Surrogate-model predictions

surrogate HSE06 run on diamond cubic silicon, iron in an interstitial position complexed with iron in an interstitial position finished: binding energy Eb (positive means attraction) for Feᵢ (q = 0) + Feᵢ (q = +1) -> (Feᵢ–Feᵢ) (q = +1) = 0.34 eV
ML-HSE06 run on monoclinic hafnium oxide [P2₁/c], hafnium-site beryllium complexed with hafnium-site indium finished: binding energy Eb (positive means attraction) for Be_Hf (q = +1) + In_Hf (q = 0) -> (Be_Hf–In_Hf) (q = +1) = 1.18 eV
surrogate HSE06 run on ordered Hf₀.₅Zr₀.₅O₂ [Pc], hafnium-site tungsten complexed with copper in an interstitial position, compositionally ordered alloy finished: binding energy Eb (positive means attraction) for n-type limit, EF = Ec = 0.64 eV
ML-predicted HSE06 run on 4H-silicon carbide, silicon-site manganese complexed with potassium in an interstitial position finished: binding energy Eb (positive means attraction) for Mn_Si (q = 0) + Kᵢ (q = +1) -> (Mn_Si–Kᵢ) (q = +1) = 0.43 eV
ML-estimated HSE06 run on bixbyite In2O3 [Ia-3], interstitial Na next to interstitial O finished: binding energy Eb (positive means attraction) for neutral pair from neutral constituents = 0.4 eV
surrogate HSE06 run on monoclinic zirconia [P2₁/c], zirconium-site indium complexed with hydrogen in an interstitial position finished: binding energy Eb (positive means attraction) for In_Zr (q = -1) + Hᵢ (q = +1) -> (In_Zr–Hᵢ) (q = 0) = 0.46 eV
estimated HSE06 run on hexagonal gallium nitride, gallium-site strontium complexed with a native gallium interstitial finished: binding energy Eb (positive means attraction) for Sr_Ga (q = -1) + Gaᵢ (q = +3) -> (Sr_Ga–Gaᵢ) (q = +2) = 2.83 eV
ML-predicted HSE06 run on wurtzite aluminum nitride, aluminum-site manganese complexed with aluminum-site antimony finished: binding energy Eb (positive means attraction) for neutral pair from neutral constituents = 2.14 eV
ML-predicted HSE06 run on β-gallium oxide [C2/m], gallium-site carbon complexed with oxygen-site sulfur finished: binding energy Eb (positive means attraction) for C_Ga (q = +1) + S_O (q = +2) -> (C_Ga–S_O) (q = +3) = 0.94 eV
estimated HSE06 run on α-quartz silica, silicon-site phosphorus complexed with potassium in an interstitial position finished: binding energy Eb (positive means attraction) for neutral pair from neutral constituents = 3.98 eV
ML-HSE06 run on 2H-tungsten diselenide, tungsten-site gallium complexed with lithium in an interstitial position finished: binding energy Eb (positive means attraction) for Ga_W (q = -2) + Liᵢ (q = +1) -> (Ga_W–Liᵢ) (q = -1) = 0.89 eV
estimated HSE06 run on zinc-blende gallium arsenide [F4̄3m], gallium-site lanthanum complexed with gallium-site lithium finished: binding energy Eb (positive means attraction) for neutral pair from neutral constituents = 0.41 eV
estimated HSE06 run on molybdenite (molybdenum disulfide) [P6₃/mmc], sulfur-site chlorine complexed with copper in an interstitial position finished: binding energy Eb (positive means attraction) for Cl_S (q = 0) + Cuᵢ (q = 0) -> (Cl_S–Cuᵢ) (q = 0) = 0.46 eV
ML-predicted HSE06 run on zinc-blende ZnTe, zinc-site nickel complexed with sodium in an interstitial position finished: binding energy Eb (positive means attraction) for neutral pair from neutral constituents = 1.59 eV
ML-estimated HSE06 run on HfSiO4 [I41/amd], F on O's site next to Zr on Hf's site finished: binding energy Eb (positive means attraction) for n-type limit, EF = Ec = 0.04 eV
ML-estimated HSE06 run on cubic BAs [F-43m], Mo on B's site next to a vacancy of B finished: binding energy Eb (positive means attraction) for Mo_B (q = 0) + V_B (q = -2) -> (Mo_B–V_B) (q = -2) = 1.75 eV